Machine-learning estimates (not calculations)

Within ML-r2SCAN+rVV10, the I-4 ZnAl2Se4(100)/F-43m GaSb(100) interface (remark: this method failed a lab check) is found to have a separation work of 1.04 J m⁻². a β-Al0.75In0.5Ga0.75O3/β-AlGa0.75In0.25O3 heterostructure on a (001) β-Ga2O3 substrate was studied in an ML model of a dielectric-dependent hybrid+SOC (remark: this method failed a lab check), where its conduction band offset (β-AlIn0.25Ga0.75O3 relative to β-Al0.75In0.5Ga0.75O3) equals 0.49 eV. Within ML-DFT (r2SCAN), NdP4 (space group P4/mbm) is found to have a bulk resistivity at room temperature of 59 μΩ cm. Sc2PdAu (space group P4/mmm) was studied in ML-DFT (r2SCAN), where its bulk modulus K equals 119 GPa. Within ML-r2SCAN+rVV10, a neutral Ge vacancy in Ge3As4 (space group Cc) (Ge-rich) is found to have a formation energy E_f of 1.41 eV. An O(P) center in Zn7P10 (space group Fdd2) was studied in ML-hybrid DFT (HSE06) (remark: further charges may be stable), where its (1+/0) donor level above the valence band equals 1.64 eV. SrCa3Mg4(001) surface (space group P4/mmm) was studied in ML-DFT (r2SCAN), where its surface energy γ equals 0.61 J m⁻². Within ML-r2SCAN+rVV10 with HSE06 band edges, single-layer SnS on a ZrSiTe electrode (remark: this method failed a lab check) is found to have an n-type barrier height of 1.72 eV. a stack with a mixed oxide of tungsten (75%) and praseodymium (25%) between amorphous SiO2 and amorphous HfO2 was studied in ML-DFT (r2SCAN) (remark: a learned potential made the glass; this method failed a lab check; the HfO2 is largely crystalline), where its shift in threshold voltage equals -0.310 V. Within ML-r2SCAN and r2SCAN+rVV10, As2O2S (space group R-3m) is found to have a static dielectric constant of 17.7. Within ML-r2SCAN+rVV10, Ba3As4 (space group Fdd2) (at 300 K) is found to have a kL (no isotope scattering) of 1.25 W/(m K). Within ML-DFT (r2SCAN), Ti3V10O16 (space group C2/m) (remark: without LO-TO splitting) is found to have a maximum zone-center phonon frequency (no LO-TO splitting) of 615 cm^-1. Within ML-DD-RSH-CAM, a Vac(O) center in YV3O9 (space group P21/m) (remark: further charges may be stable) is found to have a (1+/0) donor level above the valence band of 4.47 eV. Within ML-DFT (r2SCAN), the (001) surface of TbOBr (space group P4/nmm) (remark: 4f levels left out) is found to have an ionization potential (IP) of 7.57 eV. K2Ca2La2ZnAgF15 (space group Cmcm) was studied in ML-DFT (r2SCAN), where its formation energy equals -3.62 eV atom⁻¹. Within ML-DFT (r2SCAN), amorphous Fe58Ga30La12 oxide (remark: a learned potential made the glass) is found to have a static relative permittivity εr of 15.3. The (010) surface of LiEr3Te2 (space group Immm) was studied in ML-r2SCAN+rVV10, where its workfunction equals 3.21 eV. A V(Fe)⁰ center in WNi13Pd2Fe4 (space group P4/m) (Fe-rich conditions) was studied in ML-DFT (r2SCAN), where its formation energy E_f equals 1.89 eV. a BaTiO3/LaY0.5Al0.5O3 heterostructure on a (001) PrScO3 substrate was studied in an ML model of a dielectric-dependent hybrid+SOC (remark: this method failed a lab check), where its conduction band offset (LaAl0.5Y0.5O3 relative to BaTiO3) equals 3.20 eV. SrGa8O3(SeO3)7 (space group P1) was studied in ML-hybrid DFT (HSE06), where its predicted E_gap equals 4.25 eV. Within ML-DFT (r2SCAN), the (10-17) surface of HfPt2Nb4Mo (space group R-3m) is found to have a workfunction of 3.98 eV. Na4Cu2MnTiO8 (space group P-1) (for T = 300 K) was studied in ML-r2SCAN+U, where its kL (no isotope scattering) equals 5.8 W/(m K). MgTi2C3(011) surface (space group Pnma) was studied in an ML model of the study of adsorption in HSE06+D4 (starting from r2SCAN's structures), where its ΔE_ads(H2O) at the HSE06-D4 level equals -1.07 eV. a-Zn0.57Ga0.38Si0.05Ox was studied in ML-DFT (r2SCAN) (remark: a learned potential made the glass), where its static relative permittivity εr equals 11.6. MnGeSi2N5 (space group P21/m) was studied in ML-r2SCAN+rVV10, where its predicted E_gap equals 1.19 eV. Within ML-DFT (r2SCAN), Cs2SrPa2O7 (space group I4/mmm) is found to have an effective mass (holes) of 1.92 m_0. the P-3m1 Tm2O2S(0001)/I-43d Y2C3(110) interface, coincidence cell 2 was studied in ML-r2SCAN+rVV10 (remark: this method failed a lab check), where its separation work equals 1.33 J m⁻². Within ML-r2SCAN+rVV10, Sc2CdTe4 (space group Imma) is found to have a bulk modulus K of 48.6 GPa. Within ML-r2SCAN+U, Ba2ZnMoO6(11-3) surface (space group P21/c) (from the bulk band edges) is found to have an ionization potential (IP) of 6.32 eV. an Al0.1875In0.8125P/Al0.0625In0.9375As heterostructure on a (001) AlAs0.5Sb0.5 substrate was studied in ML-HSE06+SOC (remark: this method failed a lab check), where its conduction band offset (In0.9375Al0.0625As relative to In0.8125Al0.1875P) equals -0.64 eV. Within ML-r2SCAN+rVV10 with HSE06 band edges, NiAl(110) in contact with anatase-type TiO2(101) is found to have an n-type barrier height of 0.10 eV. Rb3Tl(SeO4)2 (space group P-3m1) was studied in ML-DFT (r2SCAN), where its predicted E_gap equals 4.03 eV.